Estimated by a model fitted to DFT

Calculations on substitutional Be on the Mo sublattice next to P in place of one S atom in 2H-MoS2 in P63/mmc with ML-estimated HSE06 yield a binding energy for all-neutral constituents of 1.36 eV.
Calculations on the Zr-on-Al substitution in the first coordination shell of the Fe-on-Al substitution in α-Al2O3 with surrogate HSE06 yield an energy gain upon Fe_Al(+1) + Zr_Al(+1) → Fe_Al–Zr_Al(+2) of -0.17 eV.
With estimated HSE06, we obtain for strontium on the indium site beside a silicon atom occupying an indium site in zinc-blende InP a binding energy with the Fermi level at the valence band's top of 0.39 eV.
With estimated HSE06, we obtain for the Ca_Zn-Fe_Ga pair in crystalline InGaZnO4, with Ga and Zn ordered in rows a binding energy associated with Ca_Zn(0) + Fe_Ga(0) → Ca_Zn–Fe_Ga(0) of 0.05 eV.